Approximate values: calculated results with some random noise added.

The table lists the approximate r²SCAN with HSE06 band edges hole barrier for the V2AlC–Ge(111) interface (remark: this method failed its lab check) as -0.2 eV.
When a monoclinic TaAs2(20-1)/HfO2(100) (Pca2_1) Schottky contact (remark: this method failed a lab check: a barrier's change between two metals on one substrate) is treated with approximate r²SCAN+rVV10 with HSE06 band edges, the hole barrier is about 4.16 eV.
Q: What is the approximate r²SCAN+rVV10 with HSE06 band edges hole barrier for Fm-3m Au(110) on F-43m ZnSe(110) (remark: this method failed a lab check: a barrier's change between two metals on one substrate)? A: about 1.44 eV.
Here the hole barrier for the Ag–c-BN(001) interface (remark: this method failed its lab check) is given by approximate r²SCAN with HSE06 band edges as 3.57 eV.
The table lists the approximate r²SCAN+rVV10 with HSE06 band edges hole barrier for an orthorhombic ZrSi2(021)/orthorhombic InVO4(001) Schottky contact (remark: this method failed a lab check: a barrier's change between two metals on one substrate) as 3.8 eV.
